Output of a DFT surrogate for possibly hypothetical materials.

When the Fe (110)/B-terminated aluminium diboride-structured NbB$_2$ (0001) interface is calculated with ML-r2SCAN+rVV10 (remark: this method failed a lab check), the interfacial work of separation is 4.89 J/m^2.

When the GaN–amorphous In$_{0.5}$Ga$_{0.5}$O$_{0.91}$N$_{0.39}$ interface is calculated with ML-r2SCAN with hybrid band edges (remark: a learned potential made the glass; this method failed a lab check), the conduction-edge offset (In$_{0.5}$Ga$_{0.5}$O$_{0.91}$N$_{0.39}$ relative to GaN) is -1.13 eV.

When Y vacancy in Y3GaS6 [Cmc21] (in the growth that favours it most) is calculated with ML-r2SCAN with HSE06 band edges (remark: further charges may be stable), the midgap formation energy is 1.83 eV.

When the interface of Zn$_{0.875}$Cd$_{0.125}$Se$_{0.3125}$Te$_{0.6875}$ with HgCdSe (Hg content 6.25%), pseudomorphic on GaSb(001) is calculated with ML-HSE06+SOC (remark: this method failed a lab check), the E$_c$(Hg$_{0.0625}$Cd$_{0.9375}$Se) - E$_c$(Zn$_{0.875}$Cd$_{0.125}$Se$_{0.3125}$Te$_{0.6875}$) is -0.97 eV.

When a (0001)-oriented Ti$_2$PdSnC$_2$Sb surface [P3m1] is calculated with ML-r²SCAN, the surface energy σ is 0.28 J/m^2.

We ran ML-r2SCAN+U on Mn$_4$Ta$_2$O$_9$ [P4$_2$/n] and found that its hole eff. mass is 12.5 m0.

When a substitutional P impurity at the S site in SrTb$_2$S$_4$ [Pnma] (in the growth environment that most promotes this defect) is calculated with ML-r2SCAN+rVV10 with HSE06 band edges (remark: further charges may be stable), the midgap formation energy is 1.31 eV.

When amorphous Mo60Ta40 oxynitride with 40% N is calculated with ML-r²SCAN (remark: a learned potential made the glass), the dielectric constant κ (static) is 22.9.

We ran ML-r2SCAN+rVV10 on WMo2Te2Se4 [Pbca] (remark: without LO-TO splitting) and found that its highest Γ-point phonon frequency is 325 1/cm.

When amorphous silicon lanthanum yttrium oxide (La/(Si+La+Y) = 0.23, Y/(Si+La+Y) = 0.13) is calculated with ML-r2SCAN with HSE06's shift (remark: a learned potential made the glass; this method failed a lab check), the estimated E$_g$ (Tauc) is 6.51 eV.

When Pm-3m ZrRu(100) on Fm-3m CaSe(100) is calculated with ML-r2SCAN+rVV10 with HSE06 band edges (remark: this method failed a lab check), the n-type Schottky barrier is 0.64 eV.

When a tetragonal NbP (001)/rhombohedral GeTe (11$\bar{2}$0) Schottky contact is calculated with ML-r2SCAN+rVV10 with HSE06 band edges (remark: this method failed a lab check), the n-type Schottky barrier is 0.60 eV.

We ran ML-HSE on YHf$_3$F$_{15}$ [Cmmm] and found that its estimated band gap is 9.08 eV.

We ran ML-r2SCAN+rVV10 with HSE06 band edges on an α2-Ti$_3$Al (0001)/orthorhombic MgTi$_2$O$_5$ (001) Schottky contact (remark: this method failed a lab check) and found that its n-type Schottky barrier is 0.45 eV.

When LaYZnGa [F$\bar{4}$3m] is calculated with ML-r²SCAN, the bulk modulus B$_0$ is 60 GPa.

We ran ML-r2SCAN+rVV10 on Cd$_4$Ga$_4$Sb$_4$Se$_3$S [Cmc2$_1$] and found that its direction-averaged phonon thermal conductivity of the isotopically pure crystal at room temperature from the Boltzmann transport equation with r2SCAN is 4.9 W/mK.

When Sc$_2$Si$_4$O$_{11}$ [C2/c] is calculated with ML-r²SCAN, the static dielectric constant ε$_0$ is 8.9.

When Ag₃RbAsS [I4₁md, no. 109] is calculated with ML-HSE06+D3, the estimated band gap is 0.00 eV.

When Sr3SeO4Br2 [Amm2] is calculated with ML-r²SCAN, the bulk modulus B$_0$ is 43.0 GPa.

We ran ML-r2SCAN with HSE06 band edges on a substitutional As impurity at the Si site in SiC [P6$_3$mc] (remark: further charges may be stable) and found that its (+1/0) donor level above the valence band is 2.90 eV.

We ran an ML model of a dielectric-dependent hybrid+SOC on the interface of K$_{0.5}$Na$_{0.5}$NbO$_3$ with SrHf$_{0.25}$Sn$_{0.75}$O$_3$, pseudomorphic on SrTiO$_3$(001) (remark: this method failed a lab check) and found that its E$_v$(K$_{0.5}$Na$_{0.5}$NbO$_3$) - E$_v$(SrHf$_{0.25}$Sn$_{0.75}$O$_3$) is 0.60 eV.

When a (111)-oriented LuCu$_2$ScSe$_4$ surface [Pmc2$_1$] is calculated with ML-r²SCAN, the surface energy σ is 0.51 J/m^2.

When a (110)-oriented TaVCo$_2$ surface [Fm$\bar{3}$m] is calculated with ML-r²SCAN, the surface energy σ is 2.60 J/m^2.

When amorphous HfSiO$_4$ with a crystalline IrTa metal gate, interfacial oxygen 4.5 nm⁻² is calculated with ML-r²SCAN (remark: a learned potential made the glass), the unrelaxed W$_{sep}$ is 2.03 J/m^2.